Properties predicted by machine learning for real and hypothetical materials (not simulated directly).

According to ML-r²SCAN, amorphous Si53Y47 oxynitride with 20% N (remark: a learned potential made the glass) has an estimated energy gap including band tails of 3.74 eV.